# Output of a DFT surrogate for real and hypothetical materials (not calculations)

Calculations on VTmO4 [#71] with ML-DFT-r2SCAN yield an electron Frohlich coupling of 2.9.
With ML-r²SCAN+rVV10 and r²SCAN, we obtain for HfSb2O6F2 [P-3m1] an electron Frohlich coupling of 2.1.
With ML-DFT-r2SCAN, we obtain for SnClF [Pnma] an electron Frohlich coupling of 5.
With ML-DFT-r2SCAN, we obtain for Zn2Mg5N2O4 [#148] an electron Frohlich coupling of 1.2.